Estimates for ideal, clean interfaces

Task: estimate the estimated r²SCAN+rVV10 result for cubic TaN(100)/orthorhombic Rb2Se3(010) (remark: this method failed a lab check: work of separation).
Answer: ideal work of separation 0.81 J/m2

Task: estimate the estimated r²SCAN+rVV10 result for the Ba(110)–rutile-structured TiO2(100) interface (remark: this method failed a lab check: a work of adhesion's change between two substrates).
Answer: ideal work of separation 1.74 J/m2

Task: estimate the estimated r²SCAN+rVV10 result for cubic TbHg(100)/cubic HfB12(111).
Answer: ideal work of separation 4.11 J/m2

Task: estimate the estimated r²SCAN+rVV10 result for tetragonal Hf5Te4(110)/rhombohedral Sr2NBr(10-11) (remark: this method failed a lab check: work of separation).
Answer: ideal work of separation 0.61 J/m2

Task: estimate the estimated r²SCAN+rVV10 result for Im-3m Nb(110) on P-3m1 AgScSe2(10-10) (remark: this method failed a lab check: work of separation).
Answer: ideal work of separation 2.37 J/m2

Task: estimate the estimated r²SCAN+rVV10 result for F-43m CuBr(110) on Cc Cu2SiSe3(010).
Answer: ideal work of separation 0.63 J/m2

Task: estimate the estimated r²SCAN+rVV10 result for rhombohedral CuAlO2(01-12)/cubic TlBr(100).
Answer: ideal work of separation 0.42 J/m2

Task: estimate the estimated r²SCAN+rVV10 result for trigonal ZrTe2(0001)/hexagonal LiPd(10-10).
Answer: ideal work of separation 1.41 J/m2